A fitted model's guesses

AgCd2GaTe4 (space group I-42m)
functional: ML-r²SCAN and r²SCAN+rVV10
ionic permittivity: 2.63

Cs2ThCl8 (space group C2/m)
functional: ML-r²SCAN and r²SCAN+rVV10
ionic permittivity: 2.74

ZnCaF6 (space group R-3)
functional: ML-r²SCAN+U and HSE06
ionic permittivity: 4.8

MgF₂ (space group P4₂/mnm)
functional: ML-r2SCAN
ionic permittivity: 3.14

TiCu₃NaSe₄ (space group P4̄3m)
functional: ML-r²SCAN and HSE06
ionic permittivity: 0.89

YBi₃Te₆ (space group R3̄m)
functional: ML-r²SCAN and r²SCAN+rVV10
ionic permittivity: 24.8

MoCr₂Sr₃O₉ (space group P6₃/mmc)
functional: ML-r²SCAN+U and HSE06
ionic permittivity: 18.7

Ru₂KCs₃O₈ (space group P3̄m1)
functional: ML-r2SCAN
ionic permittivity: 6.4

ZrMgSiS₅ (space group Cc)
functional: ML-r2SCAN
ionic permittivity: 7.9

ZrHfCa₂S₆ (space group P2₁/c)
functional: ML-r²SCAN and r²SCAN+rVV10
ionic permittivity: 25.8

As₂O₅ (space group C2/c)
functional: ML-r2SCAN
ionic permittivity: 7.9

HgCaSe₂ (space group R3̄m)
functional: ML-r2SCAN
ionic permittivity: 3.67

IrMnZnO₆ (space group P3̄1c)
functional: ML-r²SCAN+U and HSE06
ionic permittivity: 13.5

ZnBa₂TeO₆ (space group Fm3̄m)
functional: ML-r2SCAN
ionic permittivity: 12.6

CuSrF₆ (space group P1̄)
functional: ML-r²SCAN and HSE06
ionic permittivity: 6.2

Hg₂Rb₃F₇ (space group I4/mmm)
functional: ML-r²SCAN+U and HSE06
ionic permittivity: 8.0